formula; theory; remark; Young's modulus [GPa]
amorphous Te54Ta46 oxide; ML-r2SCAN+rVV10; a learned potential made the glass; 64
GaGeTeSe glass (atomic ratio Ga:Ge:Te:Se = 10:24:42:24); ML-r2SCAN+rVV10; a learned potential made the glass; 22.9